Estimated by a model fitted to DFT

Formula & Method & Work of interfacial separation [J/m^2] \\
\hline
orthorhombic Sb₂S₃(100) covered by α-Mg₃Sb₂(0001) & estimated r2SCAN+rVV10 & 0.55 \\